Estimated by a model fitted to DFT

TaSe₃ (101̄)/LuPO₄ (100) by ML-predicted r²SCAN+rVV10 (remark: this method failed a lab check: work of separation) → work per unit area to separate the interface into two free surfaces 0.26 J/m²
Pd₃Sn (111)/Ti₃InN (100) by ML-predicted r²SCAN+rVV10 → work per unit area to separate the interface into two free surfaces 3.06 J/m²
P63/mmc Sm(0001) on R-3m CdCN2(11-20) by ML-predicted r²SCAN+rVV10 (remark: this method failed a lab check: work of separation) → work per unit area to separate the interface into two free surfaces 2.16 J/m²
Pm-3n Nb3Sn(110) on R-3c Ga2O3(01-12) by ML-predicted r²SCAN+rVV10 (remark: this method failed a lab check: work of separation) → work per unit area to separate the interface into two free surfaces 3.29 J/m²
CuAl₂ (101)/PaAs₂ (001) by ML-predicted r²SCAN+rVV10 → work per unit area to separate the interface into two free surfaces 1.49 J/m²
GaTe (201̄)/Ba₃P₄ (110) by ML-predicted r²SCAN+rVV10 → work per unit area to separate the interface into two free surfaces 0.38 J/m²
TaNi₃ (001)/YCuS₂ (100) by ML-predicted r²SCAN+rVV10 (remark: this method failed a lab check: work of separation) → work per unit area to separate the interface into two free surfaces 1.75 J/m²
RbTmO₂ (101̄4)/RbSmSe₂ (101̄4) by ML-predicted r²SCAN+rVV10 → work per unit area to separate the interface into two free surfaces 0.66 J/m²
AuZn (110)/Ti₅Al₂C₃ (0001) by ML-predicted r²SCAN+rVV10 → work per unit area to separate the interface into two free surfaces 3.84 J/m²
ZnCr₂O₄ (100)/KTaO₃ (100) by ML-predicted r²SCAN+rVV10 → work per unit area to separate the interface into two free surfaces 1.56 J/m²
Cr (110) bonded to rutile-structured MgF₂ (100) by ML-predicted r²SCAN+rVV10 (remark: this method failed a lab check: a work of adhesion's change between two substrates) → reversible work per unit area to separate the interface into two free surfaces 0.59 J/m²
Ti₃O (0001)/CaCO₃ (0001) by ML-predicted r²SCAN+rVV10 (remark: this method failed a lab check: work of separation) → work per unit area to separate the interface into two free surfaces 1.82 J/m²
Cr (110) bonded to B-terminated rhenium diboride-structured ReB₂ (0001) by ML-predicted r²SCAN+rVV10 (remark: this method has passed no lab check, and failed one on pairs that react) → reversible work per unit area to separate the interface into two free surfaces 4.43 J/m²
Ac (111)/Sr₂Si (100) by ML-predicted r²SCAN+rVV10 (remark: this method failed a lab check: work of separation) → work per unit area to separate the interface into two free surfaces 0.85 J/m²
Fm-3m NbC(100) on P-6m2 GaSe(0001) by ML-predicted r²SCAN+rVV10 (remark: this method failed a lab check: work of separation) → work per unit area to separate the interface into two free surfaces 0.59 J/m²
Mo₃Ge (100)/Cu₃TaSe₄ (100) by ML-predicted r²SCAN+rVV10 (remark: this method failed a lab check: work of separation) → work per unit area to separate the interface into two free surfaces 1.68 J/m²